compound & space group & system & method & remark & result \\
\hline
HfMn$_{8}$Sr$_{5}$Ba$_{4}$O$_{27}$ & R3m & - & ML-r2SCAN+U & - & ΔH$_{f}$ -2.67 eV per atom \\
CaGeN$_{2}$ & Pna2$_{1}$ & (120) surface & ML-DFT-r2SCAN & - & ionization energy 3.73 eV \\
Bi$_{2}$GeTe$_{4}$(0001)/hexagonal CdSe(10-10) stack & - & - & ML-r2SCAN+rVV10 & this method failed a lab check & work of separation 0.28 J/m^2 \\
ZnSe/In$_{0.625}$Al$_{0.0625}$Ga$_{0.3125}$As$_{0.625}$P$_{0.375}$ heterojunction, (001) orientation, at the in-plane lattice constant of GaAs & - & - & ML-HSE06 with spin–orbit coupling & this method failed a lab check & valence band lineup (ZnSe measured from In$_{0.625}$Al$_{0.0625}$Ga$_{0.3125}$As$_{0.625}$P$_{0.375}$) -0.87 eV \\
RbO(001)/CuGaSe$_{2}$(101) stack & - & - & ML-r2SCAN+rVV10 & this method failed a lab check & work of separation 0.36 J/m^2 \\
Y2(CN2)3 & C2/m & interstitial Cu & ML-r2SCAN with HSE06 band edges & further charges may be stable & acceptor ionization energy (0/-) 2.96 eV \\
Mg-doped Cu at 650 K & - & - & ML-DFT-r2SCAN & - & ΔG$_{seg}$ at grain boundaries -0.46 eV \\
InFeY$_{2}$O$_{6}$ & P2$_{1}$/c & - & ML-r2SCAN+U & - & electron effective mass m* 12.7 m0 \\
SnMgBaTe$_{4}$ & P3 & (11-20) surface, from the bulk band edges & ML-r2SCAN+rVV10 & - & ionization energy 5.52 eV \\
CuSbS$_{2}$(001) contacted by Pt(111) & - & - & ML-r2SCAN+rVV10 with HSE06 band edges & this method failed a lab check & barrier height Φ$_{Bn}$ 0.74 eV \\
W$_{3}$Cu$_{4}$La & P31m & - & ML-DFT-r2SCAN & - & electron-phonon resistivity at 300 K 48 μΩ-cm \\
WErO$_{4}$Cl & P-1 & - & ML-DFT-r2SCAN & - & compression modulus 70 GPa \\
interface between largely disordered TlW and a-ZrO$_{2}$, with 7 O/nm² at the interface & - & - & ML-DFT-r2SCAN & a learned potential made the glass & W$_{sep}$ (unrelaxed) 2.21 J/m^2 \\
In$_{3}$Pd$_{13}$ & Amm2 & - & ML-DFT-r2SCAN & - & modulus of rigidity 44.2 GPa \\
ordered Zr$_{0.5}$Ti$_{0.5}$O$_{2}$ & P4/mnc & neutral v$_{O}$ defect, O-rich chemical potentials & ML-DFT-r2SCAN & - & ΔE$_{f}$ 5.52 eV \\
β-MoTe$_{2}$(001)/Ca$_{4}$P$_{2}$O(001) stack & - & - & ML-r2SCAN+rVV10 & this method failed a lab check & work of separation 0.53 J/m^2 \\
MgCrP2O7 & P21/c & - & ML-DFT-HSE06 & - & optical dielectric constant 2.71 \\
Sc$_{2}$MnBaS$_{5}$ & Pbam & - & ML-DFT-r2SCAN & - & compression modulus 63 GPa \\
WRh$_{2}$O$_{6}$ & P-31m & - & ML-r2SCAN+U & - & ΔH$_{f}$ -1.46 eV per atom \\
amorphous 38.1Ta$_{2}$O$_{5}$·50.7SiO$_{2}$·11.2Y$_{2}$O$_{3}$ & - & - & ML-DFT-r2SCAN & a learned potential made the glass & formation energy -3.06 eV per atom \\
CuPd(110)/Ta$_{2}$C(01−12) interface & - & - & ML-r2SCAN+rVV10 & this method failed a lab check & work of separation 3.88 J/m^2 \\
amorphous B19Bi7Te74 & - & - & ML-DFT-r2SCAN & a learned potential made the glass & ε(0) 24.8 \\
amorphous 48.1Al$_{2}$O$_{3}$·45SiO$_{2}$·7B$_{2}$O$_{3}$ & - & - & ML-r2SCAN+rVV10 & a learned potential made the glass & density 2.75 g/cm3 \\
1L-SnS$_{2}$/Cu(111) interface & - & - & ML-r2SCAN+rVV10 with HSE06 band edges & this method failed a lab check & barrier height Φ$_{Bn}$ 0.25 eV \\